Estimated by a model fitted to DFT

We ran ML-estimated r2SCAN+rVV10 on P63/mmc C(0001) on Fm-3m GeTe(110) (remark: this method failed a lab check: work of separation) and found that its interfacial work of separation is 0.3 J m-2.
We ran ML-estimated r2SCAN+rVV10 on PtP2 (100)/NaCl (100) and found that its interfacial work of separation is 0.3 J m-2.
We ran ML-estimated r2SCAN+rVV10 on AlN (10-10)/CaCrO4 (110) and found that its interfacial work of separation is 1.2 J m-2.
We ran ML-estimated r2SCAN+rVV10 on NiSb (10-10)/hexagonal NbN (10-10) and found that its interfacial work of separation is 0.7 J m-2.
When Sb (0001)/Sr2TiO4 (001) is calculated with ML-estimated r2SCAN+rVV10 (remark: this method failed a lab check: work of separation), the interfacial work of separation is 0.4 J m-2.
When SrO (100)/cubic ZrO2 (111) is calculated with ML-estimated r2SCAN+rVV10, the interfacial work of separation is 0.5 J m-2.
When Po (100)/MoSe2 (0001) is calculated with ML-estimated r2SCAN+rVV10 (remark: this method failed a lab check: work of separation), the interfacial work of separation is 0.4 J m-2.
We ran ML-estimated r2SCAN+rVV10 on Cmcm YGe(010) on I4/mcm Ta2B(001) and found that its interfacial work of separation is 4 J m-2.
We ran ML-estimated r2SCAN+rVV10 on Ta5B6 (111)/NaCl (110) (remark: this method failed a lab check: work of separation) and found that its interfacial work of separation is 0.7 J m-2.
When CuAu (110)/WTe2 (001) is calculated with ML-estimated r2SCAN+rVV10, the interfacial work of separation is 1 J m-2.
When TaS2 (0001)/Mo5Ge3 (110) is calculated with ML-estimated r2SCAN+rVV10, the interfacial work of separation is 1.6 J m-2.
We ran ML-estimated r2SCAN+rVV10 on YAg (111)/Ti (0001) and found that its interfacial work of separation is 2.9 J m-2.
When the Na2O (110)/RuAl (110) interface is calculated with ML-estimated r2SCAN+rVV10 (remark: this method failed a lab check: a work of adhesion's change between two substrates), the interfacial work of separation is 1.3 J m-2.
We ran ML-estimated r2SCAN+rVV10 on Im-3m Mo(100) on Ia-3 La2O3(110) (remark: this method failed a lab check: work of separation) and found that its interfacial work of separation is 1.6 J m-2.
We ran ML-estimated r2SCAN+rVV10 on YH2 (111)/ZrSe2 (0001) (remark: this method failed a lab check: work of separation) and found that its interfacial work of separation is 1.7 J m-2.
When Ti5Si3 (10-10)/TaN (10-11) [P-62m] is calculated with ML-estimated r2SCAN+rVV10, the interfacial work of separation is 4 J m-2.